Predictions of a model fitted to DFT for possibly hypothetical materials (not first-principles results)

When a barium vacancy defect in rhombohedral Ba6SrZr(BO3)6 in R-3, no. 148 is calculated with ML-DD-RSH-CAM (remark: further charges may be stable), the (−1/0) acceptor level above the valence band is 2.26 eV.